Surrogate-model predictions

crystal & theory & work of interfacial separation [J m-2] \\
\hline
I41/a BaMoO4(001) on Immm K2PtS2(001) & estimated r²SCAN+rVV10 & 0.29 \\
Cr (100) [Im$\bar{3}$m]/Al (111) [Fm$\bar{3}$m] junction & estimated r²SCAN+rVV10 & 3.19 \\